ML estimates for possibly hypothetical materials.

Y₅CoGa₂ (P4/nmm, tetragonal) / ML-DFT (r2SCAN) / plasma frequency 1.82 eV